Estimated by a model fitted to DFT

At the surrogate r²SCAN+rVV10 level, Cu2S(101) on top of CaMg2Sb2(0001) shows an ideal work of separation of 0.69 J/m^2. At the surrogate r²SCAN+rVV10 level, an Al(111)/YPO4(100) (zircon structure) stack (remark: this method failed a lab check: a work of adhesion's change between two substrates) shows an ideal work of separation of 0.6 J/m^2. According to surrogate r²SCAN+rVV10, Y5Si3(10-10) on top of KCl(100) (remark: this method failed a lab check: work of separation) has an ideal work of separation of 0.57 J/m^2. According to surrogate r²SCAN+rVV10, RuGe(100) on top of KAlF4(001) has an ideal work of separation of 0.31 J/m^2. According to surrogate r²SCAN+rVV10, ScTe(10-10) on top of Cs2O(0001) (remark: this method failed a lab check: work of separation) has an ideal work of separation of 0.27 J/m^2. According to surrogate r²SCAN+rVV10, Li2Se(111) on top of InTaO4(010) has an ideal work of separation of 0.77 J/m^2. At the surrogate r²SCAN+rVV10 level, Ga(010) on ZnTiO3(10−14) (ilmenite structure) (remark: this method failed a lab check: a work of adhesion's change between two substrates) shows an ideal work of separation of 0.85 J/m^2. At the surrogate r²SCAN+rVV10 level, Li3N(10-10) on top of HfSe3(001) shows an ideal work of separation of 0.83 J/m^2. According to surrogate r²SCAN+rVV10, TiAl(110) on top of Ni(110) has an ideal work of separation of 4.41 J/m^2. According to surrogate r²SCAN+rVV10, Sb2Te3(0001) on top of cubic ZnS(111)A has an ideal work of separation of 0.28 J/m^2. According to surrogate r²SCAN+rVV10, BaPd(010) on top of PdHg(110) has an ideal work of separation of 1.39 J/m^2. At the surrogate r²SCAN+rVV10 level, a Ba(110)/Mo-terminated Mo3Si(110) (A15 structure) stack (remark: this method has passed no lab check, and failed one on pairs that react) shows an ideal work of separation of 2.26 J/m^2. According to surrogate r²SCAN+rVV10, CrO2(100) on top of Sr3P4(110) (remark: this method failed a lab check: work of separation) has an ideal work of separation of 1.52 J/m^2. At the surrogate r²SCAN+rVV10 level, Cu2ZnGeS4(110) on top of ScNiBi(110) shows an ideal work of separation of 1.34 J/m^2. According to surrogate r²SCAN+rVV10, TiO2(101) [I41/amd] on top of NaTlO2(10-14) has an ideal work of separation of 0.63 J/m^2. According to surrogate r²SCAN+rVV10, Ba2NF(01-12) on top of CaAgP(10-10) has an ideal work of separation of 1.21 J/m^2.